BaSrScAlSe5 (P1) by ML-r2SCAN+rVV10 and r2SCAN → maximum longitudinal piezoelectric coefficient d33* 6.8 pC/N
Cu(C₄H₄N₂)(SCN) (#4) by ML-r2SCAN+rVV10 and r2SCAN → maximum longitudinal piezoelectric coefficient d33* 7.5 pC/N
Cu2HgSiNiS3 (Cm) by ML-r²SCAN → maximum longitudinal piezoelectric coefficient d33* 8.5 pC/N
CaTiO₃ (#160) by ML-r²SCAN → maximum longitudinal piezoelectric coefficient d33* 70.2 pC/N
Li₂B₁₀C₁₀ (#181) by ML-r²SCAN → maximum longitudinal piezoelectric coefficient d33* 0.4 pC/N
AgGa5Se8 (P-42m) by ML-r2SCAN+rVV10 and r2SCAN → maximum longitudinal piezoelectric coefficient d33* 1.9 pC/N
YAlN₂ (#122) by ML-r²SCAN → maximum longitudinal piezoelectric coefficient d33* 33.4 pC/N
Mg₃WN₄ (#121) by ML-r²SCAN → maximum longitudinal piezoelectric coefficient d33* 5.8 pC/N
GaHfO₂(BO₃) (#9) by ML-r²SCAN → maximum longitudinal piezoelectric coefficient d33* 2.6 pC/N
Ga₂TeS₂ (#109) by ML-r2SCAN+rVV10 and r2SCAN → maximum longitudinal piezoelectric coefficient d33* 2.1 pC/N
Cu2CdTiSe4 (I-42m) by ML-r²SCAN → maximum longitudinal piezoelectric coefficient d33* 2.6 pC/N
Mg₂AsPO₇ (#8) by ML-r²SCAN → maximum longitudinal piezoelectric coefficient d33* 7.2 pC/N
Ag₃TaSe₄ (#215) by ML-r2SCAN+rVV10 and r2SCAN → maximum longitudinal piezoelectric coefficient d33* 5.8 pC/N
Mg₈Hg₃SnS₁₂ (#1) by ML-r2SCAN+rVV10 and r2SCAN → maximum longitudinal piezoelectric coefficient d33* 12.0 pC/N
K₆Hf₃Mn₂Cu₄Te₁₃ (#4) by ML-r2SCAN+rVV10 and r2SCAN → maximum longitudinal piezoelectric coefficient d33* 3.2 pC/N
Ba₇SrMnTeS₆O₉ (#81) by ML-r2SCAN+U and HSE06 → maximum longitudinal piezoelectric coefficient d33* 4.5 pC/N
ITeF₃ (#19) by ML-r2SCAN+rVV10 and r2SCAN → maximum longitudinal piezoelectric coefficient d33* 6.3 pC/N
La₃MgAlS₇ (#173) by ML-r2SCAN and HSE06 → maximum longitudinal piezoelectric coefficient d33* 44.5 pC/N
MgCdSn₂Sb₄ (#82) by ML-r²SCAN → maximum longitudinal piezoelectric coefficient d33* 1.0 pC/N
ScP₃O₉ (#9) by ML-r²SCAN → maximum longitudinal piezoelectric coefficient d33* 2.0 pC/N
Al2BiP (I-42d) by ML-r2SCAN+rVV10 and r2SCAN → maximum longitudinal piezoelectric coefficient d33* 1.2 pC/N
Bi₂Ti₃O₉ (#158) by ML-r²SCAN → maximum longitudinal piezoelectric coefficient d33* 61.1 pC/N
YAgS₂ (#19) by ML-r²SCAN → maximum longitudinal piezoelectric coefficient d33* 0.7 pC/N
La₃AuGeS₇ (#173) by ML-r²SCAN → maximum longitudinal piezoelectric coefficient d33* 9.4 pC/N
K₃As₃O₆(GaO₃)₂ (#157) by ML-r²SCAN → maximum longitudinal piezoelectric coefficient d33* 5.8 pC/N
Bi₂Si₂O₇ (#96) by ML-r²SCAN → maximum longitudinal piezoelectric coefficient d33* 1.0 pC/N
Ag₂MgSnS₄ (#82) by ML-r²SCAN → maximum longitudinal piezoelectric coefficient d33* 9.6 pC/N
MgAl₂Se₄ (#82) by ML-r2SCAN+rVV10 and r2SCAN → maximum longitudinal piezoelectric coefficient d33* 4.0 pC/N
MgGeAsP (#9) by ML-r²SCAN → maximum longitudinal piezoelectric coefficient d33* 1.8 pC/N
CsCuCl₃ (#178) by ML-r2SCAN+rVV10 and HSE06 → maximum longitudinal piezoelectric coefficient d33* 0.2 pC/N
K₄U₃Cu₇Te₇Pd₇O₅₂ (#102) by ML-r2SCAN+U and HSE06 → maximum longitudinal piezoelectric coefficient d33* 3.3 pC/N
CsKYb₂Bi₂ (#99) by ML-r2SCAN+rVV10 and r2SCAN → maximum longitudinal piezoelectric coefficient d33* 2.9 pC/N